Surrogate-model predictions

Compound, Method, Remark, Work of separation (WoS) [J/m²]
tetragonal BaCu2O2(100)/tetragonal KAgO(101), ML-predicted r2SCAN+rVV10, -, 0.88
hexagonal Zr2InN(0001)/cubic TiRe(110), ML-predicted r2SCAN+rVV10, -, 4.67
hexagonal Ta5N6(0001)/orthorhombic indium(I) bromide (010), ML-predicted r2SCAN+rVV10, this method failed a lab check: work of separation, 1.49
monoclinic barium bismuthate (111)/cubic NbRuSb(110), ML-predicted r2SCAN+rVV10, -, 3.17